Learned estimates of DFT results for real and hypothetical materials:

Calculations on a film of Ti3O(0001) on CuAlTe2(001) with ML-r2SCAN+rVV10 with HSE06 band edges (remark: this method failed a lab check) yield an n-SBH of 1.6 eV.

With ML-r2SCAN+U+rVV10, we obtain for monoclinic Ba4O10Ti3 [C2] a shear modulus G of 59 GPa.

With ML-GGA-PBEsol, we obtain for rhombohedral LuO2Pb [R-3m] a compression modulus of 110 GPa.

With ML-HSEsol, we obtain for tetragonal CsInTe4Zn2 [I-42m] a predicted bandgap of 1.8 eV.

With ML-r²SCAN, we obtain for the interface between TaV2 and AlSb(110) a specific interfacial energy of 0.7 J/m².

With ML-r²SCAN, we obtain for Hf29Sc14InNi21 [P6/mmm] an electron-phonon resistivity at 300 K of 158 μΩ-cm.

Calculations on KNaNb2O6 [C2/c] with ML-HSE yield an optical permittivity ε_opt of 3.0.

With ML-r2SCAN and HSE06, we obtain for rhombohedral CrF6Na [R-3] an optical permittivity ε_opt of 2.3.

With ML-r2SCAN with HSE06 band edges, we obtain for H(i) in orthorhombic O5Sn2Zn [Cmcm] (remark: further charges may be stable) a charge-state transition level (0/+) referenced to the VBM of 2.7 eV.

With ML-r²SCAN, we obtain for orthorhombic Ce4Ir3Ru3Tb2Y2 [Amm2] a shear modulus G of 30 GPa.

Calculations on the (021) face of orthorhombic Bi2In3Mg8 [Cmmm] with ML-r²SCAN yield a surface energy per unit area of 0.5 J/m².

With an ML model of a dielectric-dependent hybrid + spin-orbit coupling, we obtain for the β-Al1.25In0.25Ga0.5O3/β-Ga0.75Al1.25O3 interface, (010) orientation, at the in-plane lattice constant of β-Al1.25Ga0.75O3 (remark: this method failed a lab check) a valence band offset Ev(β-Al1.25In0.25Ga0.5O3) − Ev(β-Al1.25Ga0.75O3) of 0.0 eV.

Calculations on NbSe2(0001) on Ru(0001) with ML-r2SCAN+rVV10 (remark: this method failed a lab check) yield a work of separation per unit area of 2.1 J/m².

Calculations on amorphous Ta0.6Ge0.4O1.67N0.42 on a GaN substrate with ML-r2SCAN with hybrid band edges (remark: a learned potential made the glass; this method failed a lab check) yield a conduction-band offset ΔEc (Ta0.6Ge0.4O1.67N0.42 relative to GaN) of 1.1 eV.

Calculations on the (100) face of monoclinic Mg2O8RhSbSi [C2] with ML-r²SCAN yield an ionization potential of 5.3 eV.

Calculations on the (0001) face of rhombohedral MgNi9Pt2 [R-3m] with an ML model of the study of adsorption in HSE06 (starting from r2SCAN's structures) yield a HSE06 adsorption energy of OH of -0.1 eV.